Au3RbS5Y2 (Cmcm, No. 63); ML-r²SCAN shifted to the HSE06 gap; lowest photon energy with direct absorption coefficient α_dir ≥ 1 μm⁻¹: 2.77 eV
C16H14K2Br6O5 (C2, No. 5); ML-r²SCAN+rVV10 shifted to the HSE06 gap; lowest photon energy with direct absorption coefficient α_dir ≥ 1 μm⁻¹: 4.59 eV
As4Ca5Ge2P3Sr2 (P-1, No. 2); ML-r²SCAN+rVV10 shifted to the HSE06 gap; lowest photon energy with direct absorption coefficient α_dir ≥ 1 μm⁻¹: 1.15 eV
Ba2H2Mg5O24Si8 (C2/m, No. 12); ML-r²SCAN shifted to the HSE06 gap; lowest photon energy with direct absorption coefficient α_dir ≥ 1 μm⁻¹: 7.34 eV
As2Na4Ra (R-3m, No. 166); ML-r²SCAN shifted to the HSE06 gap; lowest photon energy with direct absorption coefficient α_dir ≥ 1 μm⁻¹: 1.14 eV
ordered Rb1.5Na0.5Se (R-3c, No. 167); ML-r²SCAN+rVV10 shifted to the HSE06 gap; lowest photon energy with direct absorption coefficient α_dir ≥ 1 μm⁻¹: 2.79 eV
Cu2Rb2Te4Th (C2/m, No. 12); ML-r²SCAN+rVV10 shifted to the HSE06 gap; lowest photon energy with direct absorption coefficient α_dir ≥ 1 μm⁻¹: 1.66 eV
BeCu2GeS4 (I-42m, No. 121); ML-r²SCAN shifted to the HSE06 gap; lowest photon energy with direct absorption coefficient α_dir ≥ 1 μm⁻¹: 1.65 eV